## orthorhombic ScNb₅Si₂ [Immm, orthorhombic]
ML-DFT-r2SCAN results
imaginary part of the dielectric constant due to interband transitions at 5 eV: 10.2

## orthorhombic Ca₄Pd₃Al [Pmm2, orthorhombic]
ML-DFT-r2SCAN results
imaginary part of the dielectric constant due to interband transitions at 5 eV: 3.42

## orthorhombic BaMg₂InGa [Imm2, orthorhombic]
ML-DFT-r2SCAN results
imaginary part of the dielectric constant due to interband transitions at 5 eV: 3.59

## cubic HfTiOLi [F4̄3m, cubic]
ML-DFT-r2SCAN results
imaginary part of the dielectric constant due to interband transitions at 5 eV: 4.68

## PrNbGe [P4/nmm]
ML-DFT-r2SCAN results
imaginary part of the dielectric constant due to interband transitions at 5 eV: 8.6

## orthorhombic Mn₁₅Tl₂V₁₀In₃Mo₂₀ [Cmc2₁, orthorhombic]
ML-DFT-r2SCAN results
imaginary part of the dielectric constant due to interband transitions at 5 eV: 11.6

## In6RhSb2 [P-62m]
ML-DFT-r2SCAN results
imaginary part of the dielectric constant due to interband transitions at 5 eV: 4.68

## Ca10HfAsPt4 [I4/mcm]
ML-DFT-r2SCAN results
imaginary part of the dielectric constant due to interband transitions at 5 eV: 5.24

## BaSr4InAl5 [P-6m2]
ML-DFT-r2SCAN results
imaginary part of the dielectric constant due to interband transitions at 5 eV: 4.19

## ZnAg2Pd3Pt3 [P-3]
ML-DFT-r2SCAN results
imaginary part of the dielectric constant due to interband transitions at 5 eV: 4.95

## tetragonal HfWCu [P4/nmm, tetragonal]
ML-DFT-r2SCAN results
imaginary part of the dielectric constant due to interband transitions at 5 eV: 13.3

## tetragonal Ba₂La₄Zn₂Cu₃Au [P4̄m2, tetragonal]
ML-DFT-r2SCAN results
imaginary part of the dielectric constant due to interband transitions at 5 eV: 5.17

## trigonal SrYPt₂Ga₂ [P3̄m1, trigonal]
ML-DFT-r2SCAN results
imaginary part of the dielectric constant due to interband transitions at 5 eV: 5.92

## tetragonal Zn₅Cu [P4/mmm, tetragonal]
ML-DFT-r2SCAN results
imaginary part of the dielectric constant due to interband transitions at 5 eV: 2.64

## monoclinic Ca₂MgPt₂Ga₃ [Cm, monoclinic]
ML-DFT-r2SCAN results
imaginary part of the dielectric constant due to interband transitions at 5 eV: 4.97

## tetragonal Ti₄Cu₉Ge₂Pt₉ [P4/mmm, tetragonal]
ML-DFT-r2SCAN results
imaginary part of the dielectric constant due to interband transitions at 5 eV: 7.92

## orthorhombic Sr₆Au₂Si [Fmmm, orthorhombic]
ML-r²SCAN+rVV10 results
imaginary part of the dielectric constant due to interband transitions at 5 eV: 3.98

## monoclinic Sr₂Cu₂Ge [C2/c, monoclinic]
ML-DFT-r2SCAN results
imaginary part of the dielectric constant due to interband transitions at 5 eV: 5.02

## La24MgZn2N15 [C2/m]
ML-DFT-r2SCAN results
imaginary part of the dielectric constant due to interband transitions at 5 eV: 6.04

## monoclinic La₂AlBC [P2₁/m, monoclinic]
ML-DFT-r2SCAN results
imaginary part of the dielectric constant due to interband transitions at 5 eV: 6.86

## orthorhombic Ga₅GeAs₅ [Cmmm, orthorhombic]
ML-r²SCAN+rVV10 results
imaginary part of the dielectric constant due to interband transitions at 5 eV: 10.8

## tetragonal In₉SnTe₆ [I4/m, tetragonal]
ML-r²SCAN+rVV10 results
imaginary part of the dielectric constant due to interband transitions at 5 eV: 4.29

## monoclinic Be₄Nb₆Fe₃Si₁₁ [C2, monoclinic]
ML-DFT-r2SCAN results
imaginary part of the dielectric constant due to interband transitions at 5 eV: 15.1

## orthorhombic La₂PtGa₃ [Pmm2, orthorhombic]
ML-DFT-r2SCAN results
imaginary part of the dielectric constant due to interband transitions at 5 eV: 8.9

## tetragonal Ti₈Ru [I4/mmm, tetragonal]
ML-DFT-r2SCAN results
imaginary part of the dielectric constant due to interband transitions at 5 eV: 7.77

## orthorhombic La₂PCSe₂ [Cmcm, orthorhombic]
ML-DFT-r2SCAN results
imaginary part of the dielectric constant due to interband transitions at 5 eV: 7.87

## K2Yb2AsS [P4mm]
ML-r²SCAN+rVV10 results
imaginary part of the dielectric constant due to interband transitions at 5 eV: 3.84

## orthorhombic HfSn₃ [Pmmn, orthorhombic]
ML-DFT-r2SCAN results
imaginary part of the dielectric constant due to interband transitions at 5 eV: 9.1

## rhombohedral Ti₄C₂Sn [R3̄m, rhombohedral]
ML-DFT-r2SCAN results
imaginary part of the dielectric constant due to interband transitions at 5 eV: 11.2

## tetragonal SCo₉As₂ [P4/mmm, tetragonal]
ML-DFT-r2SCAN results
imaginary part of the dielectric constant due to interband transitions at 5 eV: 7.59

## orthorhombic HfScIr₂ [Cmcm, orthorhombic]
ML-DFT-r2SCAN results
imaginary part of the dielectric constant due to interband transitions at 5 eV: 16.1

## tetragonal In₄SnBi₃ [I4/mcm, tetragonal]
ML-r²SCAN+rVV10 results
imaginary part of the dielectric constant due to interband transitions at 5 eV: 2.53